# Approximate values from a learned model

At the ML-r2SCAN+rVV10 level, Li (111) (Im-3m) on RbNdS2 (0001) (R-3m) (remark: this method failed a lab check) shows a separation work of 0.12 J/m^2.

At the ML-r2SCAN with HSE06 band edges level, the BaSi6/3C-SiC (110) metal-semiconductor junction (remark: this method failed a lab check) shows a Schottky barrier to the conduction band of 0.41 eV.

According to ML-RPBE, the (01-12) surface of Pr2NiMo3 [R-3m] has an adsorption energy of CO calculated with the RPBE functional of -2.48 eV.

At the ML-PBEsol level, a (100)-oriented Be3In2Si3B4N12 surface [I-4] shows a surface energy per unit area of 2.30 J/m^2.